At the ML-r²SCAN+rVV10 level, Sr$_2$Ca$_3$W$_2$O$_{11}$ (space group P2, No. 3) shows a formation energy from the elements of -3.06 eV/atom. According to ML-r²SCAN+U, Ca$_6$Si$_2$NF (space group P$\bar{1}$, No. 2) (remark: without LO-TO splitting) has a highest-frequency Γ mode without LO–TO splitting of 467 cm^-1. At the ML model of a dielectric-dependent hybrid with spin–orbit coupling level, NaTaO3/KNbO3 on AgTaO3(001) (remark: this method failed a lab check) shows a conduction-band offset (second layer minus the first layer) of -1.14 eV. According to ML-r2SCAN, RuSeO$_3$ (space group P$\bar{1}$, No. 2) has a predicted band gap of 0.62 eV. At the ML-r²SCAN+rVV10 level, amorphous In$_{63}$Al$_6$Si$_{31}$ (at.%) (remark: a learned potential made the glass) shows a mass per unit volume of 5.66 g/cm^3. According to ML-r2SCAN, tetragonal LaBiOS$_2$ has a conduction-band effective mass of 0.211 m₀. According to ML-HSE06, LaSc2S4 (space group Imma) has a predicted band gap of 0.00 eV. At the ML-r2SCAN level, the (100) facet of cubic elpasolite Cs$_2$NaGdF$_6$ shows an ionization energy of 6.62 eV. At the ML-r2SCAN level, La$_2$Co$_3$NiSi$_4$ (space group P$\bar{4}$m2, No. 115) shows a shear modulus G of 73 GPa. At the ML-r²SCAN with hybrid band edges level, the 4H-SiC–amorphous Be$_{0.9}$Si$_{0.1}$S$_{1.1}$ interface (remark: a learned potential made the glass; this method failed a lab check) shows a conduction band offset (insulator minus the semiconductor) of 1.16 eV. At the ML-r²SCAN, quasi-harmonic to first order level, MgGa$_2$O$_4$ (magnesium gallate) (space group R$\bar{3}$, No. 148) shows an average linear CTE at room temperature (r2SCAN) of 1.0 ×10⁻⁶ K⁻¹. At the ML-r2SCAN level, Ta$_3$Si on an amorphous Al$_2$O$_3$ substrate, interfacial oxygen 7 nm⁻² (remark: a learned potential made the glass) shows an unrelaxed work of adhesion of 1.99 J/m².